Estimates, from a fitted model

Table. ML-estimated band gap energy [eV].
Na0.25In5Ag0.75Se8 | 1.31
Cs2PdSe2 (Immm) | 1.55
Al0.0627Cd0.926Ga0.0033Te1.008 | 1.60
Re3CuMnLu2O12 | 0.71
Na2In2SiSe6 | 2.64
TlP0.6Pt0.4S3 | 1.73
CrCoO3 (Pnma, #62) | 1.19
Ga0.36In0.64P | 1.78
ISe2S7 | 2.06
Ca3Ho2(PS4)4 | 2.97
Mg0.6Cd0.4I2 | 3.87
Sr0.2Ba3.8Cl6O | 6.32
Ag2Sb2Se3O | 1.03
Ge0.05Pb0.95S | 0.55
InSb2Se4I | 1.32
Zn3P0.75As1.25 | 1.01
Eu0.9Ba0.1Se2 | 0.96
Zn3K2Ge2S8 | 3.23
KInGe2Se6 | 2.19
Bi1.78Sb0.22Te3 | 0.17
ZnRb4P2 | 1.53
NiY2O4 | 3.39
Ga0.39In1.61Se3 | 1.97
EuLu1.7Cr0.3Se4 | 1.36
Ca0.4Sr0.6O | 6.05
Ag2HgSiS4 | 2.20
CdAg2In0.1Sn0.9S4 | 1.83
ZrCsAg0.08Te3Cu0.92 | 0.37
Pt2Lu2Er3Na3O13 | 2.54
Pb0.83SeSr0.17 | 0.65
Co3.68Si0.32Nb2O9 | 2.56